Machine-learning estimates, not calculations

[surrogate r2SCAN+rVV10] Fm-3m KCl(110) on Cmcm BaZnOS(110): interfacial work of separation = 0.66 J m-2
[surrogate r2SCAN+rVV10] Cu(111)/Nb3Si2(110) interface: interfacial work of separation = 3.62 J m-2
[surrogate r2SCAN+rVV10] Cr5B3(101)/InGaP2(112) [zincblende (110)] interface (remark: this method failed a lab check: work of separation): interfacial work of separation = 2.84 J m-2
[surrogate r2SCAN+rVV10] Im-3m Li(110) on P6/mmm TaB2(10-12): interfacial work of separation = 2.61 J m-2
[surrogate r2SCAN+rVV10] Ru(10-10)/MgPd(100) interface: interfacial work of separation = 3.59 J m-2
[surrogate r2SCAN+rVV10] Pd7Se4(010)/Ti3O(10-11) interface: interfacial work of separation = 4.61 J m-2
[surrogate r2SCAN+rVV10] Na3P(0001)/rhombohedral Ga2O3(0001) interface: interfacial work of separation = 2.37 J m-2
[surrogate r2SCAN+rVV10] ThN(100)/HfS2(0001) interface (remark: this method failed a lab check: work of separation): interfacial work of separation = 1.62 J m-2
[surrogate r2SCAN+rVV10] Cr3C2(001)/NbC(100) interface: interfacial work of separation = 3.54 J m-2
[surrogate r2SCAN+rVV10] Fe3Al2Si4(010)/K2Te(110) interface (remark: this method failed a lab check: work of separation): interfacial work of separation = 0.64 J m-2
[surrogate r2SCAN+rVV10] F-43m ZnS(100) on P-31m BaSb2O6(10-12): interfacial work of separation = 1.48 J m-2
[surrogate r2SCAN+rVV10] P4132 Nb3Al2C(100) on Fd-3m Y2Ti2O7(100) (remark: this method failed a lab check: work of separation): interfacial work of separation = 2.21 J m-2
[surrogate r2SCAN+rVV10] ZrN(100)/Ti2InN(0001) interface: interfacial work of separation = 2.62 J m-2
[surrogate r2SCAN+rVV10] ScPt(110)/MnPt(101) interface: interfacial work of separation = 3.02 J m-2
[surrogate r2SCAN+rVV10] RuSi(100)/Na2O(111) interface: interfacial work of separation = 0.93 J m-2
[surrogate r2SCAN+rVV10] MgCu2(100)/MoP(10-10) interface: interfacial work of separation = 2.7 J m-2